Approximate values from a learned model (not calculations).

With ML-r²SCAN+rVV10, we obtain for a BaNbO₃(110)/Ru(0001) stack, coincidence cell 3 (remark: this method failed a lab check) a work of separation of 2.24 J/m². With ML-r²SCAN+rVV10, we obtain for a CuInO₂(112̄0)/Si(110) stack, coincidence cell 3 (remark: this method failed a lab check) a work of separation of 2.22 J/m².